Estimates, from a fitted model

# ML-estimated Debye θ [K]; ML-estimated thermal expansion coefficient α [10⁻⁶/K]; ML-estimated hardness [GPa]; ML-estimated total thermal conductivity [W/mK]
GdFe₄As₁₂ = 409, 11.1, 7.4, 3.3
GdNi₂B₂ = 381, 9.5, 8.3, 22
Nb2PbC = 297, 8.7, 3.44, 25
SmBiSSeO = 217, 13.5, 2.23, 1.2
NaFeP = 377, 21.4, 4.12, 8
CrGeSe₃ = 233, 11.1, 2.79, 2.8
HoScP = 347, 10.8, 4.80, 12
Pb0.3Sn0.7Se0.5Te0.5 = 187, 20.3, 0.58, 0.9
K3Ba20Cd14 = 135, 22.1, 0.87, 10
Te₃C = 146, 22.6, 1.36, 2.9
As2OF4 = 201, 31.1, 1.24, 1.1
Ba₅Sn₂SeO₁₂ = 354, 13.3, 5.9, 1.5
A-site-ordered perovskite NaV₄Cu₃O₁₂ = 637, 10.7, 11.2, 3.3
SrCo₀.₁₇Ni₁.₈₃As₂ = 245, 17.2, 3.76, 14
P-62m YTlPt = 190, 14.2, 3.18, 11
Sc2Ru = 309, 10.8, 3.22, 27
SrAuGa = 197, 16.4, 2.85, 18
GdCdCu₄ = 270, 15.5, 4.84, 29
Ca₀.₆Ni₀.₉₄Co₀.₀₆O₂ (P6₃/mmc, No. 194) = 454, 10.6, 8.0, 3.7
Ba3PtZnO6 = 324, 13.4, 6.1, 1.3
Pb₀.₁₆Sn₀.₉Se₀.₁Te₀.₈₄ = 184, 19.5, 0.68, 1.0
Pr3CoBi5 = 173, 15.5, 2.00, 7.2
F₂ = 157, 44.1, 0.52, 2.3
BaNi₅P₃ (Cmcm, No. 63) = 375, 12.4, 7.2, 14
PdInS = 242, 13.8, 3.05, 3.6
Nb₀.₂S₀.₆CoSb = 383, 10.5, 8.3, 3.3
Ti5KS8 = 347, 17.8, 4.22, 1.5
CuNiAs = 263, 15.9, 2.79, 15
SmCd₅Rh = 224, 16.3, 2.67, 29
Ga₃Cl₄ (R3̄, No. 148) = 161, 30.8, 0.69, 1.1
CrAg₃Ge₆P₁₀ = 333, 8.0, 5.7, 2.4
Tb₃ZrP₅ (P6₃/mcm, No. 193) = 342, 11.2, 7.3, 8